Predictions of a model fitted to DFT for known or invented materials

ML-DFT-r2SCAN run on O2SbSc (No. 166) finished: G-modulus = 54 GPa
ML-DFT-r2SCAN run on Ga6Mn6Zr (No. 71) finished: G-modulus = 72 GPa
ML-DFT-r2SCAN run on Ag3TeS4 (C2/m) finished: G-modulus = 16 GPa
ML-DFT-PBEsol run on Sc3GeO (P4/mbm) finished: G-modulus = 56 GPa